Machine-learning estimates, not calculations

Ir(111) (Fm-3m) grown on ZrSi2(021) (Cmcm) by ML-estimated r2SCAN+rVV10 → W_sep 4.89 J m-2
Na(100) (Im-3m) grown on RuAl(110) (Pm-3m) by ML-estimated r2SCAN+rVV10 → W_sep 1.36 J m-2
YSi(001) (Cmcm) grown on Pt2Ge3(100) (Pnma) by ML-estimated r2SCAN+rVV10 → W_sep 2.8 J m-2
Co2MnGa(110) (Fm-3m) grown on WC(10-10) (P-6m2) by ML-estimated r2SCAN+rVV10 → W_sep 4.55 J m-2